Estimates for ideal, clean interfaces

When the R$\bar{3}$m KLaS$_2$ (10$\bar{1}$4)/P$\bar{4}$m2 CdZnTe$_2$ (112) [zincblende (110)] interface is calculated with estimated r2SCAN+rVV10, the work of separation per unit area is 0.45 J/m².
When the P6$_3$/mcm Zr$_5$Ge$_3$ (0001)/Fm$\bar{3}$m Rh (100) interface is calculated with estimated r2SCAN+rVV10, the work of separation per unit area is 4.48 J/m².